Predictions of a model fitted to DFT for possibly hypothetical materials (not simulated directly).

Compound, Space group, Functional, "E_onset (direct absorption, α = 10/μm) [eV]"
Ac2LaAl3Co6O15, "P3, #143", ML-r2SCAN+U shifted to the HSE06 gap, 4.7
Ca2GeCl6, I213, ML-r2SCAN+rVV10 shifted to the HSE06 gap, 5.0
Sr3Mo2O9, "C2/c, #15", ML-r2SCAN shifted to the HSE06 gap, 4.2
CrTi(PO4)2, "P1, #1", ML-r2SCAN+U shifted to the HSE06 gap, 2.2
lead metaniobate (PbNb2O6), "P2_1/c, #14", ML-r2SCAN shifted to the HSE06 gap, 4.2
Cd2TeS, "I-42d, #122", ML-r2SCAN+rVV10 shifted to the HSE06 gap, 3.0
KNa3Au2Sb2, Pm, ML-r2SCAN+rVV10 shifted to the HSE06 gap, 1.5
Ru2H8K2N8O8, "C2/c, #15", ML-r2SCAN+rVV10 shifted to the HSE06 gap, 2.9
NaLi2ThCl6, "R3, #146", ML-r2SCAN shifted to the HSE06 gap, 3.3
SrYb2UW11O40, "Pmmm, #47", ML-r2SCAN shifted to the HSE06 gap, 5.4
Ho3Mn6NiAs4O26, P-1, ML-r2SCAN+U shifted to the HSE06 gap, 3.4
Sc5La11O24, "P1, #1", ML-r2SCAN shifted to the HSE06 gap, 5.8
BaBi2Se2S2, "P1, #1", ML-r2SCAN+rVV10 shifted to the HSE06 gap, 2.3
GaGeAsS, P-6m2, ML-r2SCAN shifted to the HSE06 gap, 2.7
K2Al2Te3S4, "P-1, #2", ML-r2SCAN+rVV10 shifted to the HSE06 gap, 2.4
Ca3Mn3As2P4S8O16, "P-3, #147", ML-r2SCAN+U shifted to the HSE06 gap, 4.5